ML estimates for materials that may not exist (not simulated directly)

1. amorphous P36Se26S31Te7: ML-r²SCAN+rVV10 (remark: a learned potential made the glass) mean coordination 2
2. amorphous C68N13Si19 at 2.348 g/cm³: ML-r²SCAN+rVV10 (remark: a learned potential made the glass; the potential biases the coordination) mean coordination 3
3. amorphous YPSe (atomic ratio Y:P:Se = 23:22:55): ML-r²SCAN+rVV10 (remark: a learned potential made the glass) mean coordination 4
4. amorphous NbSb (atomic ratio Nb:Sb = 22:78): ML-r²SCAN+rVV10 (remark: a learned potential made the glass) mean coordination 5
5. amorphous Ca58Zr30La12: ML-DFT-r2SCAN (remark: a learned potential made the glass) mean coordination 12
6. amorphous FeSiP (atomic ratio Fe:Si:P = 69:18:13): ML-DFT-r2SCAN (remark: a learned potential made the glass) mean coordination 12
7. amorphous WNi: ML-DFT-r2SCAN (remark: a learned potential made the glass) mean coordination 12
8. amorphous B:H (91 at.% B and 9 at.% H, 3.112 g/cm3): ML-r²SCAN+rVV10 (remark: a learned potential made the glass; the potential biases the coordination) mean coordination 6
9. amorphous As44S44Se12: ML-r²SCAN+rVV10 (remark: a learned potential made the glass) mean coordination 2
10. amorphous LaSnAs (atomic ratio La:Sn:As = 33:30:37): ML-r²SCAN+rVV10 (remark: a learned potential made the glass) mean coordination 6
11. amorphous Si55H35N10 at 2.435 g/cm³: ML-r²SCAN+rVV10 (remark: a learned potential made the glass; the potential biases the coordination) mean coordination 4
12. amorphous WSi (atomic ratio W:Si = 69:31): ML-DFT-r2SCAN (remark: a learned potential made the glass) mean coordination 12
13. amorphous InGeTe (atomic ratio In:Ge:Te = 6:22:72): ML-r²SCAN+rVV10 (remark: a learned potential made the glass) mean coordination 3
14. amorphous CoFeZr (atomic ratio Co:Fe:Zr = 42:37:21): ML-DFT-r2SCAN (remark: a learned potential made the glass) mean coordination 13
15. amorphous CaWTe (atomic ratio Ca:W:Te = 9:5:86): ML-DFT-r2SCAN (remark: a learned potential made the glass) mean coordination 3
16. amorphous TiCaWMo (atomic ratio Ti:Ca:W:Mo = 81:9:6:4): ML-DFT-r2SCAN (remark: a learned potential made the glass) mean coordination 12